A fitted model's guesses for materials that may not exist

Crystal	Space group	Method	Cohesive energy including spin-orbit coupling [eV atom⁻¹]
HfZrTa5Ti4Nb2	R-3	ML-r²SCAN	6.15
orthorhombic CaMg2Ir	#62	ML-r²SCAN	3.37
tetragonal Ga4Ni3Ir5Pt2Rh4	#121	ML-r²SCAN	5.19
tetragonal BaZnGa4B6Pt2W6	#119	ML-r²SCAN	5.72
orthorhombic La3ScAu2	#26	ML-r²SCAN	4.44
rhombohedral K3Ga3SnS8	#166	ML-r²SCAN+rVV10	3.65
tetragonal Ba2Ir5V	#107	ML-r²SCAN	5.47
orthorhombic SrCu2Ga4	#62	ML-r²SCAN	3.25
C12H8Cl2MnN4	P21/c	ML-r²SCAN+rVV10	5.17
rhombohedral Ba3Zn11Ni3Ag2	#166	ML-r²SCAN	2.36
tetragonal Hg2GaS4	#139	ML-r²SCAN+rVV10	2.65
tetragonal BaSrPdH	#115	ML-r²SCAN	3.08